{"compound": "magnesium vanadium oxide Mg3VO4", "space_group": "Pm-3m", "method": "ML-r2SCAN", "mean electron mass [m_e]": 0.38}
{"compound": "LiAlSiO4", "space_group": "Pnma", "method": "ML-HSE06", "estimated band gap [eV]": 7.72}